Machine-learning estimates, not calculations

With ML-HSE06, we obtain for a B–S defect pair (BSi–SSi) in Si (silicon) (remark: shallow levels aren't counted) an E<sub>CBM</sub> - E(+1/0) of 0.3 eV. Calculations on a C–Y defect pair (CO–YSn) in cassiterite (tin dioxide) with ML-estimated HSE06 (remark: shallow levels aren't counted) yield an E<sub>CBM</sub> - E(+5/+3) of 1.02 eV. With ML-r²SCAN, we obtain for vacancy-assisted diffusion of substitutional Ga on N sites in TiN (titanium nitride) a migration barrier of 3.72 eV. Calculations on a vacancy of O next to interstitial Cu in θ-Al2O3 (C2/m) with ML-estimated HSE06 (remark: shallow levels aren't counted) yield an E(0/−1) - E<sub>VBM</sub> of 6.12 eV. Calculations on a K–Ni defect pair (K<sub>i</sub>–Ni<sub>i</sub>) in beta-gallium oxide (C2/m) with ML-HSE06 yield a binding energy of the complex (positive if bound) for K<sub>i</sub><sup>+1</sup> + Ni<sub>i</sub><sup>+1</sup> ⇌ (K<sub>i</sub>-Ni<sub>i</sub>)<sup>+2</sup> of -0.33 eV. With surrogate HSE06, we obtain for a Mg–Cr defect pair (Mg<sub>Cu</sub>–Cr<sub>i</sub>) in cuprite (cuprous oxide) a binding energy of the complex (positive if bound) for Mg<sub>Cu</sub><sup>+1</sup> + Cr<sub>i</sub><sup>0</sup> ⇌ (Mg<sub>Cu</sub>-Cr<sub>i</sub>)<sup>+1</sup> of 0.79 eV. Calculations on a vacancy–Li defect pair (V<sub>Si</sub>–Li<sub>i</sub>) in Si<sub>2</sub>N<sub>2</sub>O (disilicon dinitride oxide) (Cmc2<sub>1</sub>) with ML-HSE06 yield a binding energy of the complex (positive if bound) for Fermi energy at mid-gap of 4.1 eV. Calculations on Pd<sub>i</sub> diffusion in ZnO (zinc oxide) (doubly positive) with ML-estimated r²SCAN yield a migration barrier of 0.98 eV. Calculations on a C–Lu defect pair (CO–LuHf) in ferroelectric orthorhombic hafnium oxide with ML-estimated HSE06 yield a binding energy of the complex (positive if bound) for C<sub>O</sub><sup>+2</sup> + Lu<sub>Hf</sub><sup>-1</sup> ⇌ (C<sub>O</sub>-Lu<sub>Hf</sub>)<sup>+1</sup> of 0.6 eV. With ML-estimated HSE06, we obtain for a Cu–Na defect pair (Cu<sub>i</sub>–Na<sub>i</sub>) in beta-silicon carbide a binding energy of the complex (positive if bound) for neutral pair from neutral constituents of 0.95 eV. Calculations on a Li–Ti defect pair (LiAl–TiLa) in rhombohedral perovskite lanthanum aluminate with ML-estimated HSE06 (remark: shallow levels aren't counted) yield an E(−1/−2) - E<sub>VBM</sub> of 3.61 eV. With ML-r²SCAN, we obtain for Fe<sub>i</sub> diffusion in ordered Hf<sub>0.5</sub>Zr<sub>0.5</sub>O<sub>2</sub> (Pc) (ordered ferroelectric, singly positive) a migration barrier of 1.92 eV. With ML-predicted HSE06, we obtain for a Ta–Ni defect pair (Ta<sub>Ga</sub>–Ni<sub>i</sub>) in GaN (gallium nitride) a binding energy of the complex (positive if bound) for Ta<sub>Ga</sub><sup>0</sup> + Ni<sub>i</sub><sup>0</sup> ⇌ (Ta<sub>Ga</sub>-Ni<sub>i</sub>)<sup>0</sup> of 0.56 eV. Calculations on F on O's site next to La on Ti's site in anatase TiO2 (I41/amd) with estimated HSE06 yield a binding energy of the complex (positive if bound) for neutral pair from neutral constituents of 2.81 eV. With surrogate HSE06, we obtain for an Al–Ca defect pair (AlCe–CaCe) in ceria (CeO<sub>2</sub>) (Fm-3m) (remark: shallow levels aren't counted) an E(+1/0) - E<sub>VBM</sub> of 0.82 eV. Calculations on vacancy-assisted diffusion of substitutional Cr on C sites in C (carbon) (Fd-3m) (diamond-cubic, singly positive) with ML-predicted r²SCAN yield a migration barrier of 8.11 eV. Calculations on a Sn–Na defect pair (Sn<sub>Ca</sub>–Na<sub>i</sub>) in CaF<sub>2</sub> (calcium fluoride) (Fm-3m) with ML-predicted HSE06 (remark: shallow levels aren't counted) yield an E(−1/−2) - E<sub>VBM</sub> of 9.27 eV. With surrogate HSE06, we obtain for a Nb–Li defect pair (Nb<sub>Zr</sub>–Li<sub>i</sub>) in monoclinic zirconia (P2<sub>1</sub>/c) (remark: shallow levels aren't counted) an E<sub>CBM</sub> - E(+1/0) of 1.09 eV. With ML-predicted HSE06, we obtain for a P–Y defect pair (PO–YSi) in quartz (silica) (P3<sub>2</sub>21) a binding energy of the complex (positive if bound) for neutral pair from neutral constituents of 3.41 eV. With surrogate HSE06, we obtain for a C–N defect pair (CIn–NO) in bixbyite indium oxide (Ia-3) a binding energy of the complex (positive if bound) for C<sub>In</sub><sup>+1</sup> + N<sub>O</sub><sup>+4</sup> ⇌ (C<sub>In</sub>-N<sub>O</sub>)<sup>+5</sup> of 1.36 eV. Calculations on P migration by the interstitial mechanism in Ge (Fd-3m) (diamond-cubic, charge +1) with ML-predicted r²SCAN yield a migration barrier of 0.56 eV. Calculations on an Ag–O defect pair (Ag<sub>Si</sub>–O<sub>i</sub>) in beta-silicon nitride (P6<sub>3</sub>/m) with ML-HSE06 (remark: shallow levels aren't counted) yield an E(−1/−2) - E<sub>VBM</sub> of 2.28 eV. Calculations on vacancy-assisted diffusion of substitutional Co on Si sites in NiSi (nickel monosilicide) (Pnma) (orthorhombic) with surrogate r²SCAN yield a migration barrier of 1.75 eV. Calculations on Ta migration by the interstitial mechanism in Sc2O3 (Ia-3) (bixbyite, charge +5) with ML-HSE06 yield a migration barrier of 2.29 eV.